triclinic Ca$_2$Y$_2$ScGa$_4$N$_{13}$ (space group P1) was studied in ML-HSE06, on the structure from r²SCAN, where its electronic contribution to the relative permittivity at the HSE06 level equals 5.49.

Within ML-HSE06, monoclinic Na$_3$InP$_2$ (space group C2/c) is found to have an optical dielectric constant of 6.69.

Within ML-HSE06, InSiPS (space group R3m) is found to have an optical dielectric constant of 7.94.

Within ML-r²SCAN and r²SCAN+rVV10, YCuSnS3 (space group Cmcm) is found to have an optical dielectric constant of 9.0.

Within ML-r²SCANh, rhombohedral NaLuZnSi$_2$O$_7$ (space group R3c) is found to have an optical dielectric constant of 2.68.

tetragonal Ge$_3$ZnS$_4$ (space group P4/mmm) was studied in ML-HSE06, where its optical dielectric constant equals 19.3.

Sr3Ca2B4RhO13 (space group P1) was studied in ML-HSE06, where its optical dielectric constant equals 3.36.

Within ML-r²SCAN, orthorhombic RbNa$_2$PO$_4$ (space group Pna2$_1$) is found to have an optical dielectric constant of 2.33.

Within ML-r²SCAN, orthorhombic Cd$_8$Ge$_4$Te$_8$SeS$_3$ (space group Cmc2$_1$) is found to have an electronic part of the relative permittivity at the r²SCAN level of 10.0.

Within ML-r²SCAN, triclinic Sr$_3$LaGaO$_6$ (space group P$\bar{1}$) is found to have an optical dielectric constant of 3.72.

Within ML-HSE06, on the structure from PBE0, tetragonal Ra$_2$CeO$_4$ (space group I4/mmm) is found to have an electronic contribution to the relative permittivity at the HSE06 level of 4.04.

monoclinic SrCa$_2$CoF$_8$ (space group P2/m) was studied in ML-HSE06, where its optical dielectric constant equals 2.22.